Estimates for ideal, clean interfaces

formula & theory & remark & work of separation [J/m²] \\
\hline
Na2S(110)/Th3Sb4(110) junction & ML-r2SCAN+rVV10 & - & 0.85 \\
Co2FeAl(111)/Pb(100) junction & ML-r2SCAN+rVV10 & - & 2.4 \\
PtCoO2(01-12)/Ba2BiSbO6(11-20) junction & ML-r2SCAN+rVV10 & this method failed a lab check: work of separation & 1.2 \\
PrCd(100)/NiSi2(110) junction & ML-r2SCAN+rVV10 & - & 2.71 \\
Na(100)/RbHoSe2(10-11) junction & ML-r2SCAN+rVV10 & this method failed a lab check: work of separation & 0.51 \\
IrO2(100)/TaTe2(20-1) junction & ML-r2SCAN+rVV10 & - & 0.49 \\
Ta(110)/Hf2N2S(0001) junction & ML-r2SCAN+rVV10 & this method failed a lab check: work of separation & 3.25 \\
BiTi8O7(010)/hexagonal ZnS(10-10) [4H polytype] junction & ML-r2SCAN+rVV10 & this method failed a lab check: work of separation & 0.83 \\
Ti3AlC2(0001)/AlAs(111)B junction & ML-r2SCAN+rVV10 & this method failed a lab check: work of separation & 3.21 \\
MoP(0001)/NdSe2(10-2) junction & ML-r2SCAN+rVV10 & this method failed a lab check: work of separation & 2.7 \\
Pt2B(0001)/Mg4Nb2O9(0001) junction & ML-r2SCAN+rVV10 & this method failed a lab check: work of separation & 1 \\
LiGa(110)/Ta3B2(100) junction & ML-r2SCAN+rVV10 & - & 2.76 \\
Zr(0001) on MoN(0001) (δ-MoN structure) & ML-r2SCAN+rVV10 & this method has passed no lab check, and failed one on pairs that react & 5.24 \\
V6C5(0001)/MnF2(101) junction & ML-r2SCAN+rVV10 & this method failed a lab check: work of separation & 1.7 \\
V3B4(001)/InGaSb2(001) [zincblende (100)] junction & ML-r2SCAN+rVV10 & this method failed a lab check: work of separation & 2.7 \\
VN(100)/Ir3Ge7(100) junction & ML-r2SCAN+rVV10 & - & 1.47 \\
TaSb2(10-1)/KAuO2(001) junction & ML-r2SCAN+rVV10 & this method failed a lab check: work of separation & 0.38 \\
I41/amd Sn(100) on Pm-3m YPd3(110) & ML-r2SCAN+rVV10 & - & 2.79 \\
MoC(10-10)/Rb2PtS2(011) junction & ML-r2SCAN+rVV10 & this method failed a lab check: work of separation & 0.65 \\
Pm-3m HoRh(110) on Fm-3m DyH2(110) & ML-r2SCAN+rVV10 & - & 1.63 \\
Si3N4(10−10) (α-silicon nitride structure)/Cr(110) interface & ML-r2SCAN+rVV10 & this method failed its lab check & 2.65 \\
ferroelectric orthorhombic HfO2(110)/CdCN2(01-12) junction & ML-r2SCAN+rVV10 & - & 1.73 \\
In(110)/Ti2GaN(0001) junction & ML-r2SCAN+rVV10 & - & 3 \\
PtIn2(110)/V3B4(001) junction & ML-r2SCAN+rVV10 & - & 2.92 \\
SrCO3(101)/Zr3GeO8(001) junction & ML-r2SCAN+rVV10 & - & 0.9 \\
KCl(100)/CsBr(110) junction & ML-r2SCAN+rVV10 & - & 0.23 \\
monoclinic Al2O3(100)/MgAl2O4(111) junction & ML-r2SCAN+rVV10 & - & 1.73 \\
Cu2SnS3(010)/ZnO(11-20) junction & ML-r2SCAN+rVV10 & - & 0.73 \\
SrGa4(112)/CaSe(100) junction & ML-r2SCAN+rVV10 & this method failed a lab check: work of separation & 0.72 \\
LiPd(10-11)/Hf3AlN(001) junction & ML-r2SCAN+rVV10 & - & 2.72 \\
MnAs(10-10)/SrMoO4(001) junction & ML-r2SCAN+rVV10 & this method failed a lab check: work of separation & 0.55 \\
P63/mmc Ti3SiC2(0001) on P63/mmc Be(0001) & ML-r2SCAN+rVV10 & - & 4.36 \\